Q: What does ML-r2SCAN+rVV10 give for Sr3BiN(110)/KHoS2(0001) (remark: this method failed a lab check)?
A: The work of separation is 0.9 J/m².

Q: What does ML-r2SCAN give for a (0001)-oriented surface of titanium tantalum tin carbide (TiTa2SnC2) in P6_3/mmc?
A: The surface energy is 1.5 J/m².

Task: estimate the ML-r2SCAN on a learned potential's paths result for Zn diffusion via vacancies in tantalum zinc silver oxide (Ta3Zn2Ag3O11) in Immm (ion charge: 2, path: the easiest).
Answer: migration barrier 1.1 eV

Q: What does ML-r2SCAN give for crystalline Pd3Zr on amorphous ZrO2 (remark: a learned potential made the glass)?
A: The unrelaxed work of separation is 3.1 J/m².

Task: estimate the ML-r2SCAN+rVV10 on a learned potential's paths result for Al interstitial migration in scandium aluminum selenide (ScAl3Se6) in P-31c (ion charge: 2, path: the easiest).
Answer: migration barrier 1.0 eV

Q: What does ML-r2SCAN+rVV10 give for Ir(001) on WSi2(101) (remark: this method failed a lab check)?
A: The work of separation is 5.2 J/m².

Q: What does ML-r2SCAN with HSE06's shift give for a-Al26Ga25Se49 (at.%) (remark: a learned potential made the glass; this method failed a lab check)?
A: The predicted Tauc gap is 2.2 eV.

Q: What does ML-r2SCAN+rVV10 give for Sc2Si2O5(OH)4 in P1?
A: The static dielectric constant is 8.

Q: What does ML-r2SCAN give for Hf2RhPd5 in Pbam?
A: The formation energy is -0.8 eV per atom.

Task: estimate the ML-r2SCAN result for a-(Al2O3)0.471(SiO2)0.368(SrO)0.162 (remark: a learned potential made the glass).
Answer: static dielectric constant 8

Task: estimate the ML-r2SCAN+rVV10 result for Ca(OF2)2(PF6)2 in P-1.
Answer: shear modulus 6 GPa

Q: What does ML-r2SCAN give for intermetallic Sc3Ga2 in Immm?
A: The predicted band gap is 0.0 eV.